Properties predicted by machine learning for materials that may not exist (not calculations).

With ML-r2SCAN, we obtain for monoclinic YCuGeS3 (P21/m) a hole polaron binding of 54 meV.